Calculated results with some random noise added

Q: What does approximate HSE give for a complex of silicon-site arsenic and silicon-site arsenic in low quartz (SiO2) (remark: the host may rearrange around As_Si–As_Si(0); the host may rearrange around As_Si–As_Si(-2))?
A: The transition level above valence band (0/-2) is 4.99 eV.